Learned estimates of DFT results for possibly hypothetical materials (not calculations)

## Gd$_{2}$RePd in P4/nmm, tetragonal
ML-r2SCAN results
G: 35.8 GPa

## In$_{2}$Mo$_{2}$NbO$_{6}$ in Cmcm, orthorhombic
ML-r²SCAN+rVV10 results
G: 36.5 GPa